Calculated results with some random noise added

We ran approximate HSE06 on the Sn_Ga-Zr_Ga pair in monoclinic Ga2O3 (remark: at or just beyond a band edge in HSE06) and found that its +2/0 charge-state transition energy above the VBM is 3.73 eV.

We ran approximate HSE06 on a B_C substitution in 4H-SiC in P63mc and found that its transition level above valence band (0/-1) is 0.23 eV.

We ran approximate HSE06 on Lu in place of one Hf atom next to a Li atom at an interstitial site in monoclinic HfO2 (remark: some electrons of Lu_Hf–Li_i(-2) may be the host's own; some electrons of Li_i(-1) may be the host's own) and found that its complex binding energy, Lu_Hf(-1) + Li_i(-1) → Lu_Hf–Li_i(-2) is 0.3 eV.

We ran approximate HSE06 on a nearest-neighbor pair of silicon at an aluminum site and carbon substituting for aluminum in alpha-Al2O3 in R-3c (remark: C_Al–Si_Al(-2) has rearranged away from the named sites; the host may rearrange around C_Al–Si_Al(-2); the host may rearrange around C_Al(-3)) and found that its binding energy (attraction positive) for C_Al(-3) + Si_Al(+1) → C_Al–Si_Al(-2) is 1.89 eV.

We ran approximate HSE06 on the Sc-on-Hf substitution and a single F atom replacing O on neighbouring sites in HfZrO4 in Pc (an ordered alloy) and found that its -1/-2 thermodynamic level (from VBM) is 5.4 eV.